Output of a DFT surrogate for known or invented materials (not calculations):

According to ML-r²SCAN, Y3CrReN4 (P-3m1) has a bulk modulus B0 of 181 GPa.
According to ML-r²SCAN, Ta12VO33 (C2) has a bulk modulus B0 of 183 GPa.